Neural-network predictions for materials that may not exist (not first-principles results):

compound  space group  functional  estimated bandgap energy [eV]
K2Rb3Li3F11  P21  ML-r²SCAN  0.81